| Crystal | Functional | Remark | Schottky barrier height for electrons [eV] |
|---|---|---|---|
| hexagonal Ni3N(10-11) contact on half-Heusler VFeSb(110) | ML-r²SCAN+rVV10 with HSE06 band edges | this method failed a lab check | 0.71 |
| β′-NbRu(101) contact on pyrochlore La2Sn2O7(100) | ML-r²SCAN+rVV10 with HSE06 band edges | this method failed a lab check | 0.40 |
| α-Ti3SiC2(0001) contact on cubic ZnS(100) | ML-r²SCAN+rVV10 with HSE06 band edges | this method failed a lab check | 1.35 |
| A15 Cr3Si(100) contact on CdSb-type ZnAs(100) | ML-r²SCAN+rVV10 with HSE06 band edges | this method failed a lab check | 0.80 |
| cubic AuZn(110) contact on NiSe(100) (Fm-3m) | ML-r²SCAN+rVV10 with HSE06 band edges | this method failed a lab check | 0.65 |
| cubic ZrMo2(110) contact on rhombohedral B6P(10-11) | ML-r²SCAN+rVV10 with HSE06 band edges | this method failed a lab check | 1.12 |
| orthorhombic PtGe2(010) contact on cubic ZrO2(111) | ML-r²SCAN+rVV10 with HSE06 band edges | this method failed a lab check | 1.11 |
| tetragonal InBi(001) contact on tetragonal AlGaAs2(100) [zincblende (110)], fit 2 | ML-r²SCAN+rVV10 with HSE06 band edges | this method failed a lab check | 1.13 |